Learned estimates of DFT results for possibly hypothetical materials:

YIr contact on 6H-SiC(0001) | ML-r²SCAN with HSE06 band edges (remark: this method failed a lab check) | electron barrier 1.10 eV
La4Rh3 contact on GaN(000-1) | ML-r²SCAN with HSE06 band edges (remark: this method failed a lab check) | electron barrier 1.15 eV